Task: estimate the ML-r2SCAN+rVV10 shifted to the HSE06 gap result for Ba₂ReSe₅ (barium rhenium selenide) (space group P1̄).
Answer: refractive index n (λ → ∞) 2.98

Q: What does ML-r2SCAN shifted to the HSE06 gap give for Cs2CaBe2F8 (space group R-3m)?
A: The refractive index n (λ → ∞) is 1.456.

Q: What does ML-r2SCAN+rVV10 shifted to the HSE06 gap give for BiMnTe₂Br (space group C2/m)?
A: The refractive index n (λ → ∞) is 3.31.

Task: estimate the ML-r2SCAN shifted to the HSE06 gap result for CsSrU₂O₇ (cesium strontium uranium oxide) (space group P4/mmm).
Answer: refractive index n (λ → ∞) 2.01

Task: estimate the ML-r2SCAN+rVV10 shifted to the HSE06 gap result for C₁₃H₉ClF₅Nb (space group Pc).
Answer: refractive index n (λ → ∞) 1.82

Task: estimate the ML-r2SCAN+rVV10 shifted to the HSE06 gap result for GaBeBSe₄ (space group I4̄).
Answer: refractive index n (λ → ∞) 2.58

Q: What does ML-r2SCAN+rVV10 shifted to the HSE06 gap give for C16H14MgIAs2S3 (space group P-1)?
A: The refractive index n (λ → ∞) is 1.97.

Q: What does ML-r2SCAN+rVV10 shifted to the HSE06 gap give for HgCd₇Se₄S₄ (space group P1)?
A: The refractive index n (λ → ∞) is 2.49.

Task: estimate the ML-r2SCAN+rVV10 shifted to the HSE06 gap result for C15H11PO3S (space group P-1).
Answer: refractive index n (λ → ∞) 1.83

Q: What does ML-r2SCAN+rVV10 shifted to the HSE06 gap give for Na₃KTe₂ (sodium potassium telluride) (space group P4̄m2)?
A: The refractive index n (λ → ∞) is 2.00.

Q: What does ML-r2SCAN shifted to the HSE06 gap give for K2P2F (space group C2/m)?
A: The refractive index n (λ → ∞) is 2.21.

Task: estimate the ML-r2SCAN+rVV10 shifted to the HSE06 gap result for ZnAs10Ru5 (space group P-1).
Answer: refractive index n (λ → ∞) 4.48

Q: What does ML-r2SCAN+rVV10 shifted to the HSE06 gap give for K3TmBr6 (space group P21/c)?
A: The refractive index n (λ → ∞) is 1.71.

Q: What does ML-r2SCAN+U shifted to the HSE06 gap give for NaMg2FeF8 (space group Cmmm)?
A: The refractive index n (λ → ∞) is 1.429.

Task: estimate the ML-r2SCAN shifted to the HSE06 gap result for Rb₂NpO₄ (rubidium neptunium oxide) (space group I4/mmm).
Answer: refractive index n (λ → ∞) 1.90

Task: estimate the ML-r2SCAN+rVV10 shifted to the HSE06 gap result for TlCsGeOS₂ (space group C2/m).
Answer: refractive index n (λ → ∞) 2.11

Task: estimate the ML-r2SCAN+U shifted to the HSE06 gap result for NiInPuO₆ (nickel indium plutonium oxide) (space group P3̄1c).
Answer: refractive index n (λ → ∞) 2.42

Task: estimate the ML-r2SCAN+rVV10 shifted to the HSE06 gap result for C₂₁H₁₂OMo₂ (space group P2/c).
Answer: refractive index n (λ → ∞) 2.30

Task: estimate the ML-r2SCAN shifted to the HSE06 gap result for CaGdO₅As (space group P1̄).
Answer: refractive index n (λ → ∞) 1.81

Q: What does ML-r2SCAN+rVV10 shifted to the HSE06 gap give for C₁₀H₁₀N₄O (space group P1̄)?
A: The refractive index n (λ → ∞) is 1.80.

Q: What does ML-r2SCAN shifted to the HSE06 gap give for K₂HfMoO₆ (potassium hafnium molybdenum oxide) (space group R3)?
A: The refractive index n (λ → ∞) is 2.03.

Task: estimate the ML-r2SCAN shifted to the HSE06 gap result for K₄GeSe₂O₂ (space group P2₁/c).
Answer: refractive index n (λ → ∞) 1.84

Task: estimate the ML-r2SCAN+rVV10 shifted to the HSE06 gap result for Ag5Hf2F13 (space group P1).
Answer: refractive index n (λ → ∞) 1.67

Q: What does ML-r2SCAN shifted to the HSE06 gap give for AuNb(AsO4)2 (space group C2/m)?
A: The refractive index n (λ → ∞) is 1.89.